Approximate values: calculated results with some random noise added.

For vacancy-assisted diffusion of substitutional Y on Ga sites in zincblende gallium(III) antimonide (3- charge state) (remark: The lowest form's or the saddle's largest moves, in the smaller cell and then in HSE06, add up to over 0.8 Å, so HSE06's value is less sure), the migration barrier (in all three dimensions) expected from approximate hybrid DFT (HSE06) is about 2.9 eV.
Within approximate hybrid DFT (HSE06), the migration barrier (in all three dimensions) for Sb diffusing interstitially in bixbyite indium sesquioxide (3+ charge state) (remark: In r2SCAN a form with the displaced host atom further from the guest, or the host further rearranged, lies up to 0.4 eV below the lowest compact form) comes to about 1.3 eV.
With the approximate DFT (r2SCAN) functional, the migration barrier (within the (1 0 0) plane) for Ni migration by the interstitial mechanism in HfO2 (P21/c, monoclinic, charge 0) works out to 2.2 eV.
Note on H diffusing interstitially in bixbyite yttrium(III) oxide (1+ charge state): migration barrier (in all three dimensions) with approximate DFT (r2SCAN) is 1.1 eV.
Estimated migration barrier (in all three dimensions) for vacancy-assisted diffusion of substitutional Ge on Cu sites in fcc copper (approximate DFT (r2SCAN)): 0.29 eV.
At the approximate DFT (r2SCAN) level, the migration barrier (along [1 0 1]) for Ga migration by the interstitial mechanism in ZrO2 (P21/c, monoclinic, charge +1) is 2.6 eV.
The approximate DFT (r2SCAN) functional places the migration barrier (in all three dimensions) for Ru migration by the interstitial mechanism in InP (F-43m, zinc-blende, charge 0, unpaired electrons: 2) at 0.45 eV.
For vacancy-assisted diffusion of substitutional C on O sites in tetragonal strontium titanium oxide (neutral charge state), the approximate hybrid DFT (HSE06) migration barrier (in all three dimensions) is about 2.25 eV.
Here the migration barrier (along [1 0 0]) for vacancy-assisted diffusion of substitutional N on O sites in zircon-type hafnium orthosilicate (1+ charge state) (remark: In r2SCAN a form with the empty site further from the guest, or the host further rearranged, lies up to 0.4 eV below the lowest compact form) is given by approximate hybrid DFT (HSE06) as 2.0 eV.
This section concerns In migration by the vacancy mechanism in AlN (P63mc, wurtzite, on Al's site, paired with a vacancy of Al, charge -3), whose migration barrier (within the (0 0 1) plane) in approximate hybrid DFT (HSE06) is about 2.22 eV.
Entry for Co diffusing interstitially in wurtzite beryllia (1+ charge state, unpaired electrons: 2): approximate hybrid DFT (HSE06) migration barrier (within the (0 0 1) plane) = 0.91 eV.
